Surrogate-model predictions

## Sc2O3, +2 state of Sn interstitial, bixbyite
ML-estimated r2SCAN results
migration barrier: 1.6 eV